According to ML-r2SCAN, from the Fermi surface, Ga4Si (space group P21/m) has a mean intraband plasma frequency of 7.86 eV. At the ML-r2SCAN+D3 level, amorphous Sb21Ge16Si11Te52 (remark: a learned potential made the glass) shows an energy of formation of 0.05 eV per atom. According to ML-r2SCAN+rVV10, R3c BaB2O4(11-20) on I4/mmm Sr4As2O(001) (remark: this method failed a lab check) has an interface separation energy of 0.92 J/m². According to ML-r2SCAN+rVV10, the (0001) surface plane of Mo2AlC (space group P63/mmc, No. 194) has a surface energy of 2.71 J/m². According to ML-r2SCAN+rVV10, In3AlSb2As2 (space group C2, No. 5) has a formation enthalpy of -0.29 eV per atom. According to ML-r2SCAN+rVV10, an Au(110)/rhombohedral LaAlO3(11-20) stack (remark: this method failed a lab check) has an interface separation energy of 1.01 J/m². At the ML-r2SCAN with HSE06 band edges level, a Cu2Sb/SiGe(110) Schottky contact (remark: this method failed a lab check) shows a Schottky barrier to the conduction band of 0.73 eV. At the ML-HSE06 + SOC level, the InAs1−xSbx (x = 0.0625)/InxAl1−xAs (x = 0.25) heterojunction (substrate: InP(001)) (remark: this method failed a lab check) shows a CBM of the second layer relative to the first layer of 1.00 eV. At the ML-r2SCAN level, CaNi5Al7 (space group Imm2) shows an estimated E_gap of 0.00 eV. According to ML-r2SCAN with HSE06 band edges, a GdSi2/Ga2AsP(001) Schottky contact (remark: this method failed a lab check; 4f levels left out) has a Schottky barrier to the conduction band of 0.99 eV. According to ML-r2SCAN, Sc3TaC3P2 (space group P3m1) has a modulus of elasticity in shear of 119 GPa. According to ML-r2SCAN, NaLiTaPuO6 (space group R3, No. 146) has a formation enthalpy of -2.81 eV per atom. According to ML-r2SCAN, Ba4Ca2SiO8 (space group Fm-3m, No. 225) has an isotropic average of the lattice thermal conductivity tensor at room temperature without isotopic disorder (phonon Boltzmann equation, r2SCAN meta-GGA) of 2.58 W/(m·K). According to ML-r2SCAN+rVV10, CsNa2P11 (space group R32, No. 155) has an incompressibility of 17.1 GPa. At the ML-r2SCAN level, the neutral Va(O) defect in Ca3Al2O6 (space group Pmc21, No. 26) (under oxygen-rich conditions) shows a defect formation enthalpy ΔHf of 6.47 eV. According to ML-r2SCAN, CuAl2Si6O16 (space group P1, No. 1) has a CBM effective mass of 33 m₀. According to ML-r2SCAN+U, BiCo(AsO4)2 (space group I-4m2, No. 119) has a hole effective mass of 1.62 m₀. According to ML-r2SCAN+rVV10, the neutral Va(S) defect in LaSn3S6 (space group P21/m, No. 11) (under sulfur-rich conditions) has a defect formation enthalpy ΔHf of 0.84 eV. According to ML-r2SCAN, a solid solution of niobium in molybdenum at a temperature of 900 K has a grain boundary segregation free energy of -0.11 eV. According to ML-r2SCAN+rVV10 with HSE06 band edges, single-layer SnS2/Re(0001) (remark: this method failed a lab check) has a Schottky barrier to the conduction band of 0.83 eV. At the ML-HSE06 + SOC level, Si0.34375Ge0.65625/AlAs0.75Sb0.25 on GaAs(001) (remark: this method failed a lab check) shows a VBM of the first layer relative to the second layer of 0.46 eV. At the ML-r2SCAN+U level, K3Co2GaO6 (space group C2/m) shows a formation enthalpy of -1.60 eV per atom. According to ML-r2SCAN, Y4TaZnNi7Ge8 (space group Pmm2, No. 25) has a plasma energy ħω_p of 3.18 eV. According to ML-LDA, KPb2As2 (space group R-3m, No. 166) has a modulus of elasticity in shear of 13.3 GPa. According to ML-r2SCAN, MgHf on an a-Al2O3 substrate (remark: a learned potential made the glass; this method failed a lab check) has an effective gate work function φm,eff of 3.41 eV. According to ML-r2SCAN+rVV10, Ca2BaPtSe4 (space group P2/m, No. 10) has a modulus of elasticity in shear of 26.6 GPa. According to ML-r2SCAN, the (001) surface plane of Ga4In3 (space group C2/m, No. 12) has a surface energy of 0.42 J/m². At the ML-r2SCAN level, La3ZnCd2Pt (space group R-3m) shows an estimated E_gap of 0.00 eV. At the ML-r2SCAN level, the (11-20) surface plane of AlInFe9Co5Si (space group P-6m2, No. 187) shows a surface energy of 2.01 J/m². According to ML-r2SCAN, ScGa(BO3)2 (space group R-3, No. 148) has an isotropic average of the lattice thermal conductivity tensor at room temperature without isotopic disorder (phonon Boltzmann equation, r2SCAN meta-GGA) of 14.7 W/(m·K). At the ML-r2SCAN level, Sr2Mg5In2Rh2WAu4 (space group Amm2, No. 38) shows an incompressibility of 75 GPa. According to ML-r2SCAN, the (10-10) surface of K3AlSe3 (space group P63/m) has an ionization potential (IP) of 3.93 eV.